Formula; Method; Remark; Conduction band offset of the second layer with respect to the first layer [eV]
β-AlGaO3–β-Al0.5In0.25Ga1.25O3 heterointerface on a (010) β-Al1.25Ga0.75O3 substrate; an ML model of a dielectric-dependent hybrid + SOC; this method failed a lab check; -0.99
β-Al0.5In0.25Ga1.25O3–β-AlGaO3 heterointerface on a (010) β-Al0.5Ga1.5O3 substrate; an ML model of a dielectric-dependent hybrid + SOC; this method failed a lab check; 0.92
NaNbO3–BaxPb1−xHfO3 (x = 0.5) heterointerface on a (001) KTa0.25Nb0.75O3 substrate; an ML model of a dielectric-dependent hybrid + SOC; this method failed a lab check; 1.18
CaxPb1−xGeO3 (x = 0.5)–SrGeO3 heterointerface on a (001) LaAlO3 substrate; an ML model of a dielectric-dependent hybrid + SOC; this method failed a lab check; -0.23
CaxPb1−xSnO3 (x = 0.5)–YxBi1−xGaO3 (x = 0.5) heterointerface on a (001) AgTaO3 substrate; an ML model of a dielectric-dependent hybrid + SOC; this method failed a lab check; 0.91
LaAlxLu1−xO3 (x = 0.5)–BaSnO3 heterointerface on a (001) NdScO3 substrate; an ML model of a dielectric-dependent hybrid + SOC; this method failed a lab check; -3.81
BaTiO3–LaxY1−xScO3 (x = 0.5) heterointerface on a (001) SrHf0.25Ti0.75O3 substrate; an ML model of a dielectric-dependent hybrid + SOC; this method failed a lab check; 2.91
LaScO3–KTaO3 heterointerface on a (001) PbTiO3 substrate; an ML model of a dielectric-dependent hybrid + SOC; this method failed a lab check; -2.65
KTaxNb1−xO3 (x = 0.5)–SrxPb1−xHfO3 (x = 0.5) heterointerface on a (001) KTaO3 substrate; an ML model of a dielectric-dependent hybrid + SOC; this method failed a lab check; 1.45
NaxAg1−xNbO3 (x = 0.5)–SrZrxGe1−xO3 (x = 0.25) heterointerface on a (001) K0.5Na0.5TaO3 substrate; an ML model of a dielectric-dependent hybrid + SOC; this method failed a lab check; 1.42
β-(AlxGa1−x)2O3 (x = 0.375)–β-Al0.25In0.25Ga1.5O3 heterointerface on a (010) β-Al0.25Ga1.75O3 substrate; an ML model of a dielectric-dependent hybrid + SOC; this method failed a lab check; -0.81
β-Al0.75Ga1.25O3/β-Al0.75In0.25GaO3 on β-Al0.75In0.25GaO3(001); an ML model of a dielectric-dependent hybrid + SOC; this method failed a lab check; -0.20